{"formula": "SrCaPd4Sn2", "sg": "P-6m2", "xc": "ML-DFT-r2SCAN", "ωp [eV]": 5.8}